ML-r2SCAN meta-GGA predicts that a SnZr/a-SiO₂ gate stack (remark: a learned potential made the glass) has a work of adhesion W_ad for rigid separation of 0.40 J m⁻².